Estimates from a network trained on simulations for real and hypothetical materials (not simulated directly).

We ran ML-HSE06 + SOC on In0.1875Al0.8125P/In0.1875Al0.3125Ga0.5P on GaAs(001) (remark: this method failed a lab check) and found that its conduction band offset ΔEc (positive if lower in the first layer) is 0.21 eV.